# A fitted model's guesses for materials that may not exist

Formula, Symmetry, Theory, Debye temperature [K]
Fe3 Mn1 Zn4, P4/mmm, ML-r2SCAN meta-GGA, 361
Ba2 O8 Si1 Sn1 Ti1, P1, ML-r2SCAN meta-GGA, 369
YNi3Al2, P6/mmm, ML-r2SCAN meta-GGA, 480
C1 Ga1 Mo1 Nb1, P6₃mc, ML-r2SCAN meta-GGA, 508
LaAuGa11, C2/m, ML-r2SCAN meta-GGA, 202
Cl3 Na1 Sr1, Pnma, ML-r2SCAN+rVV10, 237
In1 La2 Sn1, P2₁/m, ML-r2SCAN meta-GGA, 224
Au4 La1 Mg1 Y2, Fmmm, ML-r2SCAN meta-GGA, 170
ordered In₀.₅Ga₀.₅Rh₂Zn, P4/mmm, ML-r2SCAN meta-GGA, 390
Ba8RhPd2Ag, P1, ML-r2SCAN meta-GGA, 117
O10 Sn1 Zr4, P1̄, ML-r2SCAN meta-GGA, 564
Se6 Si5, C2/m, ML-r2SCAN+rVV10, 241